non-crystalline B₀.₆₄Al₀.₁₇Zr₀.₁₅Si₀.₀₄OxNy (N/(N+O) = 0.38); ML-r2SCAN+rVV10 (remark: a learned potential made the glass); E_form -2.10 eV/atom